Estimated by a model fitted to DFT

NaCl(100) (Fm-3m) with a Pd13Te3(100) (Fd-3m) overlayer by surrogate r²SCAN+rVV10 (remark: this method failed a lab check: work of separation) => work of separation 0.52 J/m²
CaI2(0001) (P-3m1) with a Li(111) (Im-3m) overlayer by surrogate r²SCAN+rVV10 (remark: this method failed a lab check: work of separation) => work of separation 0.24 J/m²
Pm(0001) (P6_3/mmc) with a NdMg2(111) (Fd-3m) overlayer by surrogate r²SCAN+rVV10 => work of separation 1.96 J/m²
AgMg(110)/X1 oxyorthosilicate-type La2SiO5(−101) interface by surrogate r²SCAN+rVV10 (remark: this method failed a lab check: a work of adhesion's change between two substrates) => work of separation 0.91 J/m²
ThSe(100) (Fm-3m) with an YGe(001) (Cmcm) overlayer by surrogate r²SCAN+rVV10 => work of separation 1.12 J/m²
ZrTe2(0001) (P-3m1) with a Co2FeAl(111) (Fm-3m) overlayer by surrogate r²SCAN+rVV10 => work of separation 2.13 J/m²
Bi2Ru2O7(111) (Fd-3m) with a Nb3Au(111) (Pm-3n) overlayer by surrogate r²SCAN+rVV10 => work of separation 4.84 J/m²
Ag2O(100) (Pn-3m) with a Ta(110) (Im-3m) overlayer by surrogate r²SCAN+rVV10 (remark: this method failed a lab check: work of separation) => work of separation 5.38 J/m²
Fm-3m La(111) on Pm-3n Nb3Au(111) by surrogate r²SCAN+rVV10 => work of separation 2.97 J/m²
AgAlSe2(103) (I-42d) with a FeNi(100) (P4/mmm) overlayer by surrogate r²SCAN+rVV10 (remark: this method failed a lab check: work of separation) => work of separation 1.98 J/m²
Fm-3m HgPo(100) on Fm-3m BaTe(100) by surrogate r²SCAN+rVV10 (remark: this method failed a lab check: work of separation) => work of separation 0.56 J/m²
In(101)/Si3N4(10−10) (α-silicon nitride type) interface by surrogate r²SCAN+rVV10 (remark: this method failed its lab check) => work of separation 1.52 J/m²
CaF2(110) (Fm-3m) with a LaFeO3(100) (Pnma) overlayer by surrogate r²SCAN+rVV10 => work of separation 1.07 J/m²
Cu3Au(111) on LaGaO3(010) (orthorhombic perovskite structure) by surrogate r²SCAN+rVV10 (remark: this method failed a lab check: a work of adhesion's change between two substrates) => work of separation 1.69 J/m²
LiO(10-10) (P6_3/mmc) with a Cu2HgGeS4(110) (I-42m) overlayer by surrogate r²SCAN+rVV10 => work of separation 0.29 J/m²
InSe(0001) (R3m) with a BaAl2O4(0001) (P6_322) overlayer by surrogate r²SCAN+rVV10 => work of separation 0.36 J/m²